Calculated results with some random noise added

| crystal | system | method | remark | result |
|---|---|---|---|---|
| monoclinic HfO2 | Al replacing a Hf atom next to Lu at a Hf site | approximate HSE06 | the host may rearrange around Al_Hf–Lu_Hf(+1); a lower state of Al_Hf–Lu_Hf(+1) may be missing; the host may rearrange around Al_Hf(+1) | binding energy when E_F lies at the host's own trapped hole's level 1.93 eV |
| 4H-SiC | complex of boron at a silicon site and carbon in place of one silicon atom | approximate HSE06 | - | position of the 0/-1 level above the VBM 0.62 eV |